Surrogate-model predictions

- HfO2 in Pca21, nearest-neighbor Zr(Hf)–P(Hf) pair: surrogate HSE06 hybrid DFT (remark: shallow levels aren't counted) transition level (-1/-3) above Ev 5.08 eV